VRuRhIr [Pmmm], (001) surface; ML-GGA-PBEsol; vacuum work function 4.81 eV
Cu(001) on MgAl2O4(001) (spinel structure); ML-r2SCAN+rVV10 (remark: this method failed a lab check); work of separation 0.80 J/m^2
amorphous Zn28Mo25In25Si22 oxide; ML-r²SCAN (remark: a learned potential made the glass); static dielectric constant ε_0 11.5
Mg2NF(001)/Ca3BN3(110) junction; ML-r2SCAN+rVV10 with HSE06 band edges; valence-band offset (film minus the substrate) -1.32 eV
ScNiPt2 [Fm-3m], (111) surface; ML-RPBE; ΔE_OH* (RPBE) -0.82 eV
tin disulfide monolayer in contact with ruthenium(10-11); ML-r2SCAN+rVV10 with HSE06 band edges (remark: this method failed a lab check); Schottky barrier Φ_n 0.84 eV
trigonal Al2 Ga1 Y3 [P-3m1], (0001) slab; ML-r²SCAN; vacuum work function 3.39 eV
Ra3CdNb2O9 [P-3m1]; ML-r²SCAN; ε_∞ (r2SCAN) 4.70
Ag2BaGeS4(100)/silicon(111) junction, fit 3; ML-r2SCAN+rVV10 with HSE06 band edges; valence-band offset (film minus the substrate) -0.16 eV
sodium(110) on potassium chloride (001); ML-r2SCAN+rVV10 with HSE06 band edges; Schottky barrier Φ_n 1.28 eV
CuZn(110) on lithium niobate (11−20); ML-r2SCAN+rVV10 with HSE06 band edges; Schottky barrier Φ_n 0.75 eV
silver niobate/KTa0.25Nb0.75O3 grown on SrSnO3(001); an ML model of a dielectric-dependent hybrid + SOC (remark: this method failed a lab check); valence-band offset (first layer minus the second layer) 0.61 eV
Ca3Ga2O6 [I4/mmm], neutral O vacancy, O-rich; ML-r²SCAN; E_f 4.60 eV
melt-quenched amorphous arsenic-antimony-tellurium-selenium (30 at.% As, 19 at.% Sb, 34 at.% Te and 17 at.% Se); ML-r2SCAN with HSE06's shift (remark: a learned potential made the glass; this method failed a lab check); estimated Tauc band gap 0.81 eV
triclinic Ge3 La9 Mn1 Na3 Se10 [P-1], antimony substituting for sodium (Sb_Na); ML-r2SCAN+rVV10 with HSE06 band edges (remark: further charges may be stable); (1+/0) defect level above the top of the valence band 0.67 eV
SrSi2O6 [P63/mcm], (11-22) surface, from the bulk band edges; ML-HSE; IP 7.77 eV